ML estimates for possibly hypothetical materials

Calculations on the interface of PbZr0.25Ti0.75O3 with NaTa0.5Sb0.5O3, coherently strained to (001)-oriented LaAl0.75Sc0.25O3 with an ML model of a dielectric-dependent hybrid+SOC (remark: this method failed a lab check) yield a CBM of NaTa0.5Sb0.5O3 relative to PbZr0.25Ti0.75O3 of 1.19 eV.
Calculations on the interface of Ba0.5Sr0.5Sn0.5Ti0.5O3 with LaAl0.5In0.5O3, coherently strained to (001)-oriented NaSbO3 with an ML model of a dielectric-dependent hybrid+SOC (remark: this method failed a lab check) yield a CBM of LaAl0.5In0.5O3 relative to Ba0.5Sr0.5Sn0.5Ti0.5O3 of 1.36 eV.
Calculations on the interface of Ba0.5Sr0.5ZrO3 with PbSnO3, coherently strained to (001)-oriented K0.5Na0.5TaO3 with an ML model of a dielectric-dependent hybrid+SOC (remark: this method failed a lab check) yield a CBM of PbSnO3 relative to Ba0.5Sr0.5ZrO3 of -1.48 eV.
Calculations on the interface of CaHfO3 with La0.5Y0.5LuO3, coherently strained to (001)-oriented SrTiO3 with an ML model of a dielectric-dependent hybrid+SOC (remark: this method failed a lab check) yield a CBM of La0.5Y0.5LuO3 relative to CaHfO3 of 0.72 eV.
Calculations on the interface of β-Ga2O3 with β-Al1.25Ga0.75O3, coherently strained to (001)-oriented β-Ga2O3 with an ML model of a dielectric-dependent hybrid+SOC (remark: this method failed a lab check) yield a CBM of β-Al1.25Ga0.75O3 relative to β-Ga2O3 of 1.09 eV.
Calculations on the interface of NaTaO3 with Y0.5Bi0.5Sc0.25In0.75O3, coherently strained to (001)-oriented KNbO3 with an ML model of a dielectric-dependent hybrid+SOC (remark: this method failed a lab check) yield a CBM of Y0.5Bi0.5Sc0.25In0.75O3 relative to NaTaO3 of 1.08 eV.
With an ML model of a dielectric-dependent hybrid+SOC, we obtain for PbTiO3/Sr0.5Pb0.5ZrO3 on BiInO3(001) (remark: this method failed a lab check) a CBM of Sr0.5Pb0.5ZrO3 relative to PbTiO3 of 1.80 eV.
Calculations on the interface of PbZr0.75Ge0.25O3 with YAl0.5Lu0.5O3, coherently strained to (001)-oriented PbHf0.75Sn0.25O3 with an ML model of a dielectric-dependent hybrid+SOC (remark: this method failed a lab check) yield a CBM of YAl0.5Lu0.5O3 relative to PbZr0.75Ge0.25O3 of 2.57 eV.
With an ML model of a dielectric-dependent hybrid+SOC, we obtain for Sr0.5Pb0.5SnO3/CaSnO3 on SrTiO3(001) (remark: this method failed a lab check) a CBM of CaSnO3 relative to Sr0.5Pb0.5SnO3 of 0.33 eV.
With an ML model of a dielectric-dependent hybrid+SOC, we obtain for β-AlIn0.5Ga0.5O3/β-AlGaO3 on β-Ga2O3(−201) (remark: this method failed a lab check) a CBM of β-AlGaO3 relative to β-AlIn0.5Ga0.5O3 of 0.54 eV.
With an ML model of a dielectric-dependent hybrid+SOC, we obtain for the interface of LaGa0.5Sc0.5O3 with SrHfO3, coherently strained to (001)-oriented SrTiO3 (remark: this method failed a lab check) a CBM of SrHfO3 relative to LaGa0.5Sc0.5O3 of -0.76 eV.
With an ML model of a dielectric-dependent hybrid+SOC, we obtain for the interface of β-Al0.25In0.25Ga1.5O3 with β-Al1.5Ga0.5O3, coherently strained to (001)-oriented β-Ga2O3 (remark: this method failed a lab check) a CBM of β-Al1.5Ga0.5O3 relative to β-Al0.25In0.25Ga1.5O3 of 1.25 eV.
Calculations on La0.5Y0.5GaO3/Ca0.5Pb0.5SnO3 on BiScO3(001) with an ML model of a dielectric-dependent hybrid+SOC (remark: this method failed a lab check) yield a CBM of Ca0.5Pb0.5SnO3 relative to La0.5Y0.5GaO3 of -1.52 eV.
Calculations on the interface of KSbO3 with SrHfO3, coherently strained to (001)-oriented SrTiO3 with an ML model of a dielectric-dependent hybrid+SOC (remark: this method failed a lab check) yield a CBM of SrHfO3 relative to KSbO3 of 3.95 eV.
With an ML model of a dielectric-dependent hybrid+SOC, we obtain for the interface of NaTaO3 with LaAlO3, coherently strained to (001)-oriented SrTiO3 (remark: this method failed a lab check) a CBM of LaAlO3 relative to NaTaO3 of 1.27 eV.
Calculations on the interface of β-Al1.5In0.5O3 with β-Al0.75In0.25GaO3, coherently strained to (001)-oriented β-Ga2O3 with an ML model of a dielectric-dependent hybrid+SOC (remark: this method failed a lab check) yield a CBM of β-Al0.75In0.25GaO3 relative to β-Al1.5In0.5O3 of -0.36 eV.
Calculations on the interface of β-Ga2O3 with β-AlIn0.25Ga0.75O3, coherently strained to (010)-oriented β-Al0.25In0.25Ga1.5O3 with an ML model of a dielectric-dependent hybrid+SOC (remark: this method failed a lab check) yield a CBM of β-AlIn0.25Ga0.75O3 relative to β-Ga2O3 of 0.62 eV.
With an ML model of a dielectric-dependent hybrid+SOC, we obtain for the interface of KSbO3 with PbHfO3, coherently strained to (001)-oriented PbZr0.25Hf0.75O3 (remark: this method failed a lab check) a CBM of PbHfO3 relative to KSbO3 of 3.11 eV.
With an ML model of a dielectric-dependent hybrid+SOC, we obtain for the interface of Sr0.5Pb0.5HfO3 with AgTaO3, coherently strained to (001)-oriented CaZr0.5Ge0.5O3 (remark: this method failed a lab check) a CBM of AgTaO3 relative to Sr0.5Pb0.5HfO3 of -0.97 eV.
With an ML model of a dielectric-dependent hybrid+SOC, we obtain for YGaO3/Na0.5Ag0.5SbO3 on KTa0.5Nb0.5O3(001) (remark: this method failed a lab check) a CBM of Na0.5Ag0.5SbO3 relative to YGaO3 of -3.51 eV.
Calculations on the interface of PbSnO3 with La0.5Y0.5Ga0.5Sc0.5O3, coherently strained to (001)-oriented SrHf0.75Ti0.25O3 with an ML model of a dielectric-dependent hybrid+SOC (remark: this method failed a lab check) yield a CBM of La0.5Y0.5Ga0.5Sc0.5O3 relative to PbSnO3 of 2.84 eV.
Calculations on the interface of SrHfO3 with KTa0.25Nb0.75O3, coherently strained to (001)-oriented SrTiO3 with an ML model of a dielectric-dependent hybrid+SOC (remark: this method failed a lab check) yield a CBM of KTa0.25Nb0.75O3 relative to SrHfO3 of -3.04 eV.
With an ML model of a dielectric-dependent hybrid+SOC, we obtain for the interface of β-Al0.5In0.5GaO3 with β-Al0.5In0.25Ga1.25O3, coherently strained to (001)-oriented β-AlIn0.25Ga0.75O3 (remark: this method failed a lab check) a CBM of β-Al0.5In0.25Ga1.25O3 relative to β-Al0.5In0.5GaO3 of 0.26 eV.
Calculations on the interface of KTa0.25Nb0.75O3 with PbTi0.25Ge0.75O3, coherently strained to (001)-oriented SrTiO3 with an ML model of a dielectric-dependent hybrid+SOC (remark: this method failed a lab check) yield a CBM of PbTi0.25Ge0.75O3 relative to KTa0.25Nb0.75O3 of 0.55 eV.
Calculations on the interface of KTaO3 with SrZr0.25Ti0.75O3, coherently strained to (001)-oriented SrTiO3 with an ML model of a dielectric-dependent hybrid+SOC (remark: this method failed a lab check) yield a CBM of SrZr0.25Ti0.75O3 relative to KTaO3 of 0.09 eV.
With an ML model of a dielectric-dependent hybrid+SOC, we obtain for the interface of PbTiO3 with Ba0.5Ca0.5TiO3, coherently strained to (001)-oriented KSbO3 (remark: this method failed a lab check) a CBM of Ba0.5Ca0.5TiO3 relative to PbTiO3 of -0.02 eV.
Calculations on Ca0.5Pb0.5Zr0.75Sn0.25O3/BaSnO3 on Ba0.5Ca0.5HfO3(001) with an ML model of a dielectric-dependent hybrid+SOC (remark: this method failed a lab check) yield a CBM of BaSnO3 relative to Ca0.5Pb0.5Zr0.75Sn0.25O3 of -2.66 eV.
With an ML model of a dielectric-dependent hybrid+SOC, we obtain for the interface of PbZr0.5Hf0.5O3 with PbSnO3, coherently strained to (001)-oriented Ba0.5Ca0.5Hf0.5Ti0.5O3 (remark: this method failed a lab check) a CBM of PbSnO3 relative to PbZr0.5Hf0.5O3 of -0.35 eV.
With an ML model of a dielectric-dependent hybrid+SOC, we obtain for the interface of β-Al0.25In0.5Ga1.25O3 with β-In0.5Ga1.5O3, coherently strained to (001)-oriented β-Al0.25In0.25Ga1.5O3 (remark: this method failed a lab check) a CBM of β-In0.5Ga1.5O3 relative to β-Al0.25In0.5Ga1.25O3 of -0.14 eV.
Calculations on the interface of BaSnO3 with Ba0.5Sr0.5TiO3, coherently strained to (001)-oriented BaSn0.75Ge0.25O3 with an ML model of a dielectric-dependent hybrid+SOC (remark: this method failed a lab check) yield a CBM of Ba0.5Sr0.5TiO3 relative to BaSnO3 of 0.66 eV.
Calculations on SrSnO3/Sr0.5Pb0.5TiO3 on CaZr0.75Ti0.25O3(001) with an ML model of a dielectric-dependent hybrid+SOC (remark: this method failed a lab check) yield a CBM of Sr0.5Pb0.5TiO3 relative to SrSnO3 of -0.22 eV.
Calculations on the interface of K0.5Na0.5TaO3 with BiScO3, coherently strained to (001)-oriented SrTiO3 with an ML model of a dielectric-dependent hybrid+SOC (remark: this method failed a lab check) yield a CBM of BiScO3 relative to K0.5Na0.5TaO3 of 0.63 eV.